Surrogate-model predictions

[ML-HSE06] HfO2 in Pca21, Y_Hf-Li_i pair (remark: shallow levels aren't counted): thermodynamic charge transition level (0/-2) from the valence band = 5.61 eV
[ML-HSE06] wurtzite ZnO in P63mc, F_i interstitial beside P on the O site (remark: shallow levels aren't counted): 0/-1 level relative to the VBM = 2.03 eV
[surrogate HSE06] bixbyite Sc2O3, nearest-neighbor pair of interstitial hydrogen and lithium replacing a scandium atom (remark: shallow levels aren't counted): 0/-1 thermodynamic level (from VBM) = 0.89 eV
[surrogate HSE06] silicon, extra Cl atom between lattice sites next to Cu at an interstitial site (remark: shallow levels aren't counted): thermodynamic charge transition level (+1/0) from the valence band = 0.7 eV
[ML-predicted HSE06] 4H-SiC in P63mc, Sn substituting for C beside Cd in place of one Si atom (remark: shallow levels aren't counted): transition level for 0/-1 relative to the VBM = 1.57 eV
[ML-predicted HSE06] θ-Al2O3, carbon substituting for aluminum next to rhenium replacing an aluminum atom (remark: shallow levels aren't counted): transition level above valence band (-1/-2) = 5.73 eV
[surrogate HSE06] diamond, first-neighbour pair formed by an extra K atom between lattice sites and In on the C sublattice (remark: shallow levels aren't counted): transition level for +1/0 relative to the VBM = 0.82 eV
[ML-predicted HSE06] wurtzite AlN in P63mc, B_Al-O_N pair (remark: shallow levels aren't counted): ε(+1/-1) above the valence band maximum = 5.05 eV
[ML-estimated HSE06] wurtzite GaN, Ta_Ga-C_i pair (remark: shallow levels aren't counted): +1/0 thermodynamic level (from VBM) = 2.43 eV
[ML-estimated HSE06] monoclinic ZrO2, Li substituting for Zr next to substitutional Nb on the Zr site (remark: shallow levels aren't counted): +1/0 level, VBM-referenced = 0.92 eV
[estimated HSE06] zinc-blende SiGe, In on Si's site next to Mg on Si's site, an ordered alloy (remark: shallow levels aren't counted): energy of the 0/-1 transition above the valence band top = 0.11 eV
[ML-estimated HSE06] α-quartz SiO2, K on Si's site next to a vacancy of Si (remark: shallow levels aren't counted): E(-3/-4) − E_VBM = 5.79 eV
[ML-HSE06] crystalline InGaZnO4, with Ga and Zn ordered in rows, P_In-V_Ga pair (remark: shallow levels aren't counted): transition level above valence band (+2/0) = 1.09 eV
[estimated HSE06] bixbyite In2O3, extra, interstitial Be atom beside Ag at an In site (remark: shallow levels aren't counted): ε(+2/+1) referenced to the valence band edge = 0.22 eV
[estimated HSE06] ZrSiO4 in I41/amd, Mg on Si's site next to Ta on Zr's site (remark: shallow levels aren't counted): E(+2/+1) − E_VBM = 0.36 eV
[ML-estimated HSE06] beta-Si3N4, As on N's site next to Na on Si's site (remark: shallow levels aren't counted): 0/-1 charge-state transition energy above the VBM = 2.1 eV